Compound & Symmetry & System & Functional & Frequency below which heat is carried (90%) [cm-1] \\
\hline
HgGaPSe & R3m & T = 300 K & ML-r2SCAN+rVV10 & 132 \\
SnCr$_{2}$SeS$_{3}$ & Cm & T = 300 K & ML-r2SCAN meta-GGA & 154 \\
YTl$_{2}$CuTeS$_{2}$ & P1 & T = 300 K & ML-r2SCAN meta-GGA & 137 \\
Nd$_{2}$HfZrMn$_{2}$O$_{7}$ & C2/c & T = 300 K & ML-r2SCAN+U & 166 \\